Learned estimates of DFT results for materials that may not exist (not simulated directly):

formula, theory, remark, result
"Sr0.5Ca0.5Zr0.5Ti0.5O3/KTaxSb1−xO3 (x = 0.5) interface, (001) orientation, at the in-plane lattice constant of YScO3", an ML model of a dielectric-dependent hybrid + SOC, this method failed a lab check, E_c(KTa0.5Sb0.5O3) - E_c(Sr0.5Ca0.5Zr0.5Ti0.5O3) 0.10 eV
"LaAlxLu1−xO3 (x = 0.25)/CaSnO3 interface, (001) orientation, at the in-plane lattice constant of CaZr0.75Ti0.25O3", an ML model of a dielectric-dependent hybrid + SOC, this method failed a lab check, E_c(CaSnO3) - E_c(LaAl0.25Lu0.75O3) -2.81 eV
"KNbxSb1−xO3 (x = 0.25)/BaZrxTi1−xO3 (x = 0.5) interface, (001) orientation, at the in-plane lattice constant of PbZr0.5Hf0.5O3", an ML model of a dielectric-dependent hybrid + SOC, this method failed a lab check, E_c(BaZr0.5Ti0.5O3) - E_c(KNb0.25Sb0.75O3) 1.85 eV
"β-(AlxGa1−x)2O3 (x = 0.625)/β-Ga2O3 interface, (−201) orientation, at the in-plane lattice constant of β-In0.25Ga1.75O3", an ML model of a dielectric-dependent hybrid + SOC, this method failed a lab check, E_c(β-Ga2O3) - E_c(β-Al1.25Ga0.75O3) -1.01 eV
"SrTiO3/PbTixGe1−xO3 (x = 0.5) interface, (001) orientation, at the in-plane lattice constant of AgNbO3", an ML model of a dielectric-dependent hybrid + SOC, this method failed a lab check, E_c(PbTi0.5Ge0.5O3) - E_c(SrTiO3) 0.53 eV
"SrSnO3/La0.5Y0.5Sc0.5Lu0.5O3 interface, (001) orientation, at the in-plane lattice constant of KTaO3", an ML model of a dielectric-dependent hybrid + SOC, this method failed a lab check, E_c(La0.5Y0.5Sc0.5Lu0.5O3) - E_c(SrSnO3) 3.07 eV
"β-(AlxGa1−x)2O3 (x = 0.375)/β-Al1.25In0.5Ga0.25O3 interface, (010) orientation, at the in-plane lattice constant of β-Al0.75Ga1.25O3", an ML model of a dielectric-dependent hybrid + SOC, this method failed a lab check, E_c(β-Al1.25In0.5Ga0.25O3) - E_c(β-Al0.75Ga1.25O3) -0.49 eV
"KxAg1−xNbO3 (x = 0.5)/PbZrxTi1−xO3 (x = 0.25) interface, (001) orientation, at the in-plane lattice constant of LaScO3", an ML model of a dielectric-dependent hybrid + SOC, this method failed a lab check, E_c(PbZr0.25Ti0.75O3) - E_c(K0.5Ag0.5NbO3) 0.32 eV
"CaSnO3/LaxY1−xLuO3 (x = 0.5) interface, (001) orientation, at the in-plane lattice constant of KNbO3", an ML model of a dielectric-dependent hybrid + SOC, this method failed a lab check, E_c(La0.5Y0.5LuO3) - E_c(CaSnO3) 3.03 eV
"BaTixGe1−xO3 (x = 0.75)/BaxSr1−xZrO3 (x = 0.5) interface, (001) orientation, at the in-plane lattice constant of SrSnO3", an ML model of a dielectric-dependent hybrid + SOC, this method failed a lab check, E_c(Ba0.5Sr0.5ZrO3) - E_c(BaTi0.75Ge0.25O3) 1.61 eV
"BaZrxTi1−xO3 (x = 0.25)/SrZrxHf1−xO3 (x = 0.75) interface, (001) orientation, at the in-plane lattice constant of KTaO3", an ML model of a dielectric-dependent hybrid + SOC, this method failed a lab check, E_c(SrZr0.75Hf0.25O3) - E_c(BaZr0.25Ti0.75O3) 2.05 eV
K0.5Ag0.5TaO3/CaSnO3 on NaTaO3(001), an ML model of a dielectric-dependent hybrid + SOC, this method failed a lab check, E_c(CaSnO3) - E_c(K0.5Ag0.5TaO3) 0.78 eV